Estimated by a model fitted to DFT

zinc-blende InP (space group F-43m), Zn on In's site next to interstitial vanadium (V, which isn't a vacancy)
functional: surrogate HSE06
binding energy (energy released on pairing) for (Zn$_\text{In}$–vanadium$_\text{i}$)$^{0}$ formed from Zn$_\text{In}^{-}$ + vanadium$_\text{i}^{+}$: 0.65 eV

zinc-blende SiGe, In–As defect pair (In$_\text{Si}$–As$_\text{Si}$), alloy in an ordered configuration
functional: ML-HSE06
binding energy (energy released on pairing) for E$_{F}$ = E$_{v}$ + E$_{g}$/2: 0.29 eV